Estimates, from a fitted model

For each compound: ML-estimated band-gap energy [eV]; ML-estimated zero-frequency dielectric constant; ML-estimated Young's modulus [GPa]; ML-estimated coefficient of thermal expansion [10⁻⁶/K]; ML-estimated bulk modulus [GPa]
Sr2Zn0.6Cu0.4O2I2 2.91, 8.9, 47.8, 19.2, 37.3
Be2CrGe2P6 0.74, 15.3, 141, 7.6, 85
K2Re2Se5 1.07, 11.5, 28.7, 23.1, 22.1
Ba3Cu6Gd2Ge3S15 2.40, 12.2, 75, 11.7, 62
K2Cu0.9Sr0.1O2 1.48, 8.6, 52, 23.4, 44.2
ordered BaSe0.5S0.5 3.50, 11.2, 62, 13.8, 43.5
Cs2Lu2P4PdS14 2.41, 8.9, 27.8, 16.5, 20.8
Ba0.95Cu0.03Ti0.97O3 3.15, 205, 190, 9.1, 123
Na2.7Ag0.3GaS3 3.01, 9.0, 37.2, 23.0, 32.1
Hg0.4Zn0.6Se (Pmn21, #31) 1.05, 13.6, 58, 6.7, 59
YTl2GaTe3.95Se0.05 0.82, 25.6, 35.4, 14.9, 24.1
BaBi0.02Fe0.98O2.5 2.17, 18.7, 115, 10.4, 105
O8RbRe3Sc 0.95, 16.3, 163, 8.8, 122
Cu0.05Ag1.95SeS3 1.74, 10.2, 29.2, 17.8, 30.4
Cu0.5In1.5CdSnS4 1.57, 22.8, 55, 12.8, 48.6
Al3O8Re 2.91, 16.1, 328, 6.1, 222
K3SmI6 3.42, 6.3, 14.0, 35.6, 10.9
P-1 HfCs4Se4 2.92, 7.1, 16.2, 27.6, 14.6
Pb0.98Sr0.02Se 0.26, 256, 67, 19.6, 52
Cs1.9Rb0.1ZrCl6 4.76, 7.2, 18.2, 36.1, 12.6
Ni0.92Cd0.08O 3.55, 12.4, 209, 11.2, 187
Cs2KFeCl6 2.22, 7.1, 22.1, 29.7, 18.8
AlPSe4 2.36, 7.9, 28.1, 13.6, 20.9
K2N 0.64, 8.2, 22.4, 35.0, 18.8
TmCr0.99Sb0.01O3 3.24, 18.8, 264, 8.8, 203
CdSe0.29O0.71 1.54, 12.8, 60, 6.8, 93
Br6K2Ti 1.76, 9.7, 18.9, 36.1, 14.8
Ag2Sn2Cd3S8 1.90, 10.2, 44.1, 6.0, 49.8
ErKO6S2 5.66, 7.5, 47.1, 21.1, 37.8
Mn2Nd2O3Se2 1.47, 23.7, 108, 12.6, 80
Cs0.2Rb0.8ZnSb 1.06, 11.6, 42.8, 24.9, 26.3
InO6RbS2 4.79, 7.5, 37.9, 22.8, 27.2